ML-r2SCAN+rVV10 predicts that amorphous Hf0.78Sc0.15Zr0.07O1.93 (remark: a learned potential made the glass) has a Young's modulus (Y) of 148 GPa.

ML-r2SCAN+rVV10 with HSE06 band edges gives BaCu2Se2(001) [Pnma] covered by TbHg(110) [Pm-3m] (remark: this method failed a lab check; 4f levels left out) an n-type barrier height of 0.84 eV.

ML-r2SCAN+rVV10 with HSE06 band edges gives Fm-3m RbH(100) on F-43m CdTe(100) a valence band step from CdTe to RbH of -1.05 eV.

ML-r2SCAN+rVV10 gives bilayer InCSO3Cl3 (remark: this method failed a lab check) an ideal work of separation of 0.173 J m-2.